Machine-learning estimates, not calculations

At the estimated r2SCAN+rVV10 level, Fm-3m HoAs(100) on Fd-3m Ge(110) (remark: this method failed a lab check: work of separation) shows a work of separation of 1.16 J/m².
According to estimated r2SCAN+rVV10, hexagonal BN(0001)/DyCl3(010) has a work of separation of 0.24 J/m².
At the estimated r2SCAN+rVV10 level, Co2MnGe(100)/LaOBr(001) (remark: this method failed a lab check: work of separation) shows a work of separation of 0.78 J/m².
According to estimated r2SCAN+rVV10, Co(0001) on Bi2O3(010) (bismite structure) (remark: this method failed a lab check: a work of adhesion's change between two substrates) has a work of separation of 1.15 J/m².
According to estimated r2SCAN+rVV10, YGe(111)/SrCu2O2(100) (remark: this method failed a lab check: work of separation) has a work of separation of 1.39 J/m².
At the estimated r2SCAN+rVV10 level, YbPd(111)/AlB2-type YSi2(11-20) shows a work of separation of 2.72 J/m².
According to estimated r2SCAN+rVV10, CoAl(110)/BaSnO3(110) (remark: this method failed a lab check: work of separation) has a work of separation of 2.15 J/m².
At the estimated r2SCAN+rVV10 level, TiRe(110)/Gd2O3(110) (remark: this method failed a lab check: work of separation) shows a work of separation of 2.4 J/m².
At the estimated r2SCAN+rVV10 level, GaAs(111)A/hexagonal ZnS(0001)A [4H polytype] shows a work of separation of 1.14 J/m².
At the estimated r2SCAN+rVV10 level, MoSi2(110)/NaMgF3(010) (remark: this method failed a lab check: work of separation) shows a work of separation of 0.67 J/m².
According to estimated r2SCAN+rVV10, Pt2Te3(0001)/Li2CeP2(0001) (remark: this method failed a lab check: work of separation) has a work of separation of 0.54 J/m².
According to estimated r2SCAN+rVV10, Ni2B(110)/PbS(111) (remark: this method failed a lab check: work of separation) has a work of separation of 2.17 J/m².
According to estimated r2SCAN+rVV10, TaC(001) (rock salt structure) with a CoAl(110) overlayer (remark: this method has passed no lab check, and failed one on pairs that react) has a work of separation of 2.84 J/m².
At the estimated r2SCAN+rVV10 level, I41md NbP(001) on P6/mmm BaAg5(10-10) shows a work of separation of 2.6 J/m².
According to estimated r2SCAN+rVV10, Ag(111)/TbHg(111) has a work of separation of 1.95 J/m².
At the estimated r2SCAN+rVV10 level, TaO2(110)/Ti3Se4(11-20) shows a work of separation of 0.6 J/m².